| Crystal | Space group | System | Theory | Remark | Transition level above valence band (0/-1) [eV] |
|---|---|---|---|---|---|
| AlAsHgSe | R3m, #160 | Ti_{Al} | ML-HSE06 | further charges may be stable | 1.31 |